Estimated by a model fitted to DFT

Q: What does estimated r2SCAN+rVV10 give for Rh (100) (Fm-3m)/SnO2 (100) (P42/mnm) (remark: this method failed a lab check: work of separation)?
A: The work per unit area to separate the interface into two free surfaces is 2.05 J/m².

Q: What does estimated r2SCAN+rVV10 give for LuIr2 (100) (Fd-3m)/TaTe2 (20-1) (C2/m)?
A: The work per unit area to separate the interface into two free surfaces is 1.68 J/m².

Q: What does estimated r2SCAN+rVV10 give for NiB (010) (Cmcm)/NiS (11-20) (R3m)?
A: The work per unit area to separate the interface into two free surfaces is 1.69 J/m².

Q: What does estimated r2SCAN+rVV10 give for In2Ge2O7 (110) (C2/m)/MgF2 (100) (P42/mnm)?
A: The work per unit area to separate the interface into two free surfaces is 0.79 J/m².

Q: What does estimated r2SCAN+rVV10 give for HoRh (110) (Pm-3m)/SrH2 (100) (Pnma) (remark: this method failed a lab check: work of separation)?
A: The work per unit area to separate the interface into two free surfaces is 1.49 J/m².

Task: estimate the estimated r2SCAN+rVV10 result for ZrS (001) (P4/nmm)/CdP2 (110) (Pna21) (remark: this method failed a lab check: work of separation).
Answer: work per unit area to separate the interface into two free surfaces 0.5 J/m²

Q: What does estimated r2SCAN+rVV10 give for Pm-3m NbIr3(110) on P-43m Cu3NbS4(110) (remark: this method failed a lab check: work of separation)?
A: The work per unit area to separate the interface into two free surfaces is 2.48 J/m².

Task: estimate the estimated r2SCAN+rVV10 result for I4/mmm Hf3Te2(001) on I4/mmm TiAl3(112).
Answer: work per unit area to separate the interface into two free surfaces 0.84 J/m²

Q: What does estimated r2SCAN+rVV10 give for Fm-3m YSb(100) on P63/mmc SrCuAs(0001) (remark: this method failed a lab check: work of separation)?
A: The work per unit area to separate the interface into two free surfaces is 0.61 J/m².

Q: What does estimated r2SCAN+rVV10 give for FeNi3 (111) (Pm-3m)/BN (111)B (F-43m) (remark: this method failed a lab check: work of separation)?
A: The work per unit area to separate the interface into two free surfaces is 3.07 J/m².

Q: What does estimated r2SCAN+rVV10 give for Ga2AsP (001) (P-4m2) [zincblende (100)]/Li2Te (111) (Fm-3m)?
A: The work per unit area to separate the interface into two free surfaces is 0.63 J/m².

Task: estimate the estimated r2SCAN+rVV10 result for Ti3O (0001) (P-31c)/Ba3V2O8 (0001) (R-3m) (remark: this method failed a lab check: work of separation).
Answer: work per unit area to separate the interface into two free surfaces 0.51 J/m²

Q: What does estimated r2SCAN+rVV10 give for VTc (111) (Pm-3m)/PdAs2 (111) (Pa-3)?
A: The work per unit area to separate the interface into two free surfaces is 4.2 J/m².

Q: What does estimated r2SCAN+rVV10 give for Mo (110)/Ti-terminated Ti2AlN (0001) (remark: this method has passed no lab check, and failed one on pairs that react)?
A: The reversible work per unit area to separate the interface into two free surfaces is 5.84 J/m².

Task: estimate the estimated r2SCAN+rVV10 result for Ti (10-11) (P63/mmc)/Ta (110) (Im-3m).
Answer: work per unit area to separate the interface into two free surfaces 4.61 J/m²

Task: estimate the estimated r2SCAN+rVV10 result for Ti2AlN (0001) (P63/mmc)/Pd7Se2 (001) (P21/c).
Answer: work per unit area to separate the interface into two free surfaces 4.52 J/m²

Q: What does estimated r2SCAN+rVV10 give for FePt (101) (P4/mmm)/PrBr3 (11-20) (P63/m) (remark: this method failed a lab check: work of separation)?
A: The work per unit area to separate the interface into two free surfaces is 0.57 J/m².

Task: estimate the estimated r2SCAN+rVV10 result for TiH2 (101) (I4/mmm)/CoSn2 (100) (I4/mcm).
Answer: work per unit area to separate the interface into two free surfaces 1.43 J/m²

Task: estimate the estimated r2SCAN+rVV10 result for Co2Si (100) (Pnma)/W (110) (Pm-3n).
Answer: work per unit area to separate the interface into two free surfaces 5.85 J/m²

Task: estimate the estimated r2SCAN+rVV10 result for ScSb (100) (Fm-3m)/NdSe (100) (Fm-3m).
Answer: work per unit area to separate the interface into two free surfaces 1.44 J/m²

Task: estimate the estimated r2SCAN+rVV10 result for Hf3Te2 (001) (I4/mmm)/Pt2B (10-10) (P63/mmc).
Answer: work per unit area to separate the interface into two free surfaces 0.85 J/m²

Task: estimate the estimated r2SCAN+rVV10 result for NbGe2 (0001) (P6222)/YZn (111) (Pm-3m).
Answer: work per unit area to separate the interface into two free surfaces 2.83 J/m²

Task: estimate the estimated r2SCAN+rVV10 result for R-3m PtCoO2(11-20) on Ccce AuSn4(010).
Answer: work per unit area to separate the interface into two free surfaces 1.73 J/m²

Task: estimate the estimated r2SCAN+rVV10 result for NaLuS2 (10-14) (R-3m)/ZnGa2Se4 (100) (I-4).
Answer: work per unit area to separate the interface into two free surfaces 0.25 J/m²

Task: estimate the estimated r2SCAN+rVV10 result for YNi2 (110) (Fd-3m)/CsCuO (100) (Cmcm) (remark: this method failed a lab check: work of separation).
Answer: work per unit area to separate the interface into two free surfaces 1.54 J/m²

Task: estimate the estimated r2SCAN+rVV10 result for Ru4Si3 (001) (Pnma)/Mo2GaC (0001) (P63/mmc).
Answer: work per unit area to separate the interface into two free surfaces 5 J/m²

Task: estimate the estimated r2SCAN+rVV10 result for NbC (100) (Fm-3m)/Pt (111) (Fm-3m).
Answer: work per unit area to separate the interface into two free surfaces 3.28 J/m²

Q: What does estimated r2SCAN+rVV10 give for NiSi2 (110) (Fm-3m)/CuBr (110) (F-43m) (remark: this method failed a lab check: work of separation)?
A: The work per unit area to separate the interface into two free surfaces is 1.16 J/m².

Task: estimate the estimated r2SCAN+rVV10 result for LaGa2 (10-12) (P6/mmm)/Cu (110) (Fm-3m).
Answer: work per unit area to separate the interface into two free surfaces 2.53 J/m²

Q: What does estimated r2SCAN+rVV10 give for WSi2 (001) (I4/mmm)/Bi2MgO6 (100) (P42/mnm) (remark: this method failed a lab check: work of separation)?
A: The work per unit area to separate the interface into two free surfaces is 4.15 J/m².

Q: What does estimated r2SCAN+rVV10 give for AgAlTe2 (101) (I-42d)/Ag3PS4 (100) (Pmn21)?
A: The work per unit area to separate the interface into two free surfaces is 0.83 J/m².

Task: estimate the estimated r2SCAN+rVV10 result for P-62m TaN(11-20) on P6/mmm TaB2(10-11).
Answer: work per unit area to separate the interface into two free surfaces 2.1 J/m²